{"compound": "barium silver niobium selenide BaAgNbSe4", "space_group": "P21/m", "method": "ML-HSE06", "estimated E_gap [eV]": 2.11}
{"compound": "LiBa2Si3", "space_group": "Fddd", "method": "ML-HSE06", "estimated E_gap [eV]": 0.20}
{"compound": "Rb2Sr2MgCr3F16", "space_group": "P2/m", "method": "ML-HSE06", "estimated E_gap [eV]": 4.96}
{"compound": "Ti3Sc2Sn3 intermetallic", "space_group": "Cmc21", "method": "ML-HSE06", "estimated E_gap [eV]": 0.00}
{"compound": "Cs2LiAcI6", "space_group": "P-3m1", "method": "ML-HSE06", "estimated E_gap [eV]": 4.40}
{"compound": "BaCrTeO6", "space_group": "C2", "method": "ML-HSE06", "estimated E_gap [eV]": 2.91}
{"compound": "HoHCl2", "space_group": "P63/mmc", "method": "ML-HSE06+D3", "remark": "4f levels left out", "estimated E_gap [eV]": 5.45}
{"compound": "Ca2As2O7", "space_group": "C2/c", "method": "ML-HSE06", "estimated E_gap [eV]": 5.65}
{"compound": "Ho7TiSi8O28", "space_group": "Immm", "method": "ML-HSE06", "remark": "4f levels left out", "estimated E_gap [eV]": 3.15}
{"compound": "scandium niobium fluoride Sc2Nb2F13", "space_group": "P1", "method": "ML-HSE06", "estimated E_gap [eV]": 1.64}
{"compound": "In4Sb3Te", "space_group": "P3m1", "method": "ML-HSE06", "estimated E_gap [eV]": 0.00}
{"compound": "C8H13BrO2", "space_group": "P21", "method": "ML-HSE06", "estimated E_gap [eV]": 5.60}